All results below come from a machine-learned surrogate that estimates what the named method would give; none is a calculation or measurement. Some random noise has been added.

We report the ML-predicted r2SCAN best-site segregation energy (interface minus semiconductor interior) for W at an interstitial site at the interface of Ta (bcc) on Si(110) (remark: an idealized interface) as about -3.6 eV.
For the Sn_Si substitutional defect where Ni3Ge (Cu3Au type) meets Si(111) (remark: an idealized interface), the segregation energy (final minus initial energy as the dopant leaves the semiconductor interior for the best interface site) at the ML-predicted r2SCAN level of theory is -0.02 eV.
The ML-predicted r2SCAN number for the segregation energy (negative when the best interface site is more stable than a site inside the semiconductor) of one Se atom in place of a host Si atom at the SiGe(001) face beneath a layer of Yb3Si5 (remark: an idealized interface) is -3.0 eV.
Checked the ML-predicted r2SCAN segregation energy (energy change on moving the dopant from inside the semiconductor to its most stable interface site) for one vanadium atom in an interstitial position at the plane of contact between Rh2Sb and Si(110) (remark: an idealized interface) and got -2.7 eV.
Turning to the NiSb/Ge(001) heterointerface hosting a single Cr interstitial (remark: an idealized interface), the ML-predicted r2SCAN dopant segregation energy amounts to -2.38 eV.
We consider the Cu/Si(111) heterointerface hosting F at an interstitial site (remark: an idealized interface), for which the ML-predicted r2SCAN dopant segregation energy (best interface site relative to the semiconductor interior, negative if the interface is preferred) is -0.5 eV.
The segregation energy (minimum dopant energy over interface sites minus its energy within the semiconductor) that ML-predicted r2SCAN assigns to a single Cu interstitial at the SiGe(110) face beneath a layer of TiSi (remark: an idealized interface) is -2.0 eV.
Here the segregation energy (energy change on moving the dopant from inside the semiconductor to its most stable interface site) for an extra Au atom between lattice sites at the Si(110) face beneath a layer of IrSi (remark: an idealized interface) is given by ML-predicted r2SCAN as about -2.0 eV.
